Machine-learning estimates:

Li2Se(111) on top of InP(111)A, fit 2 / ML-r²SCAN+rVV10 / minimum interfacial distance 2.50 Å
rhombohedral GeTe(11-20) on top of Si3Ge(112) [diamond structure (110)] / ML-r²SCAN+rVV10 / minimum interfacial distance 2.44 Å
cubic ZnS(100) on top of LaYO3(001), fit 2 / ML-r²SCAN+rVV10 / minimum interfacial distance 1.91 Å
hexagonal C(0001) on top of HgI2(001) / ML-r²SCAN+rVV10 / minimum interfacial distance 3.65 Å
Nb3S4(10-10) on top of Li(111) / ML-r²SCAN+rVV10 / minimum interfacial distance 2.26 Å
Rb2Se(110) on top of KSmS2(0001) / ML-r²SCAN+rVV10 / minimum interfacial distance 3.01 Å
Fm-3m Ir(111) on Pnma AlO2H(100) / ML-r²SCAN+rVV10 / minimum interfacial distance 2.35 Å
NbSi2(10-10) on top of Hg2GeSe4(001) / ML-r²SCAN+rVV10 / minimum interfacial distance 2.44 Å
TiO(20-1) on top of NbP(001), fit 2 / ML-r²SCAN+rVV10 / minimum interfacial distance 2.25 Å
Ni2Si(100) on top of Ru(0001), fit 2 / ML-r²SCAN+rVV10 / minimum interfacial distance 2.35 Å
CdAs2O6(10-10) on top of CdZnTe2(100) [zincblende (110)] / ML-r²SCAN+rVV10 / minimum interfacial distance 2.03 Å
TiN(100) on top of Ba3P2O8(0001) / ML-r²SCAN+rVV10 / minimum interfacial distance 2.46 Å
Im-3m Mo(110) on Fm-3m BaF2(111) / ML-r²SCAN+rVV10 / minimum interfacial distance 2.19 Å
Sr(10-11) on top of CuAlSe2(110) / ML-r²SCAN+rVV10 / minimum interfacial distance 2.92 Å
W2B(001) on top of ZnTe(111)B, fit 2 / ML-r²SCAN+rVV10 / minimum interfacial distance 2.62 Å
SrCN2(01-12) on top of SrCl2(111) / ML-r²SCAN+rVV10 / minimum interfacial distance 2.65 Å
hexagonal GaN(11-20) on top of TaSe3(10-2) / ML-r²SCAN+rVV10 / minimum interfacial distance 2.45 Å
BaI2(001) on top of MgRh2O4(100) / ML-r²SCAN+rVV10 / minimum interfacial distance 2.46 Å
Ta2Se(001) on top of bcc W(111), fit 3 / ML-r²SCAN+rVV10 / minimum interfacial distance 2.48 Å
Pm-3m RuAl(100) on Pm-3m LaMg(100), fit 2 / ML-r²SCAN+rVV10 / minimum interfacial distance 2.60 Å
Y2C(10-14) on top of CaF2(110), fit 2 / ML-r²SCAN+rVV10 / minimum interfacial distance 2.32 Å
ferroelectric orthorhombic HfO2(110) on top of ZnIn2Se4(100) / ML-r²SCAN+rVV10 / minimum interfacial distance 2.28 Å
HfW2(100) on top of CaCN2(01-12) / ML-r²SCAN+rVV10 / minimum interfacial distance 2.12 Å
CuInS2(110) on top of SnO2(100), fit 2 / ML-r²SCAN+rVV10 / minimum interfacial distance 2.09 Å